Values estimated by a neural network for possibly hypothetical materials (not calculations)

ML-r2SCAN with HSE06 band edges run on Cu2CdAl3PS5 in P-4, V_S defect, growth conditions giving the lowest defect formation energy (remark: further charges may be stable) finished: ΔH_f (E_F = E_VBM + E_g/2) = 2.1 eV